Surrogate-model predictions

| compound | method | work of separation [J/m2] |
|---|---|---|
| Pnma GeSe(100) on Pnma BiCuS2(001) | surrogate r²SCAN+rVV10 | 0.4 |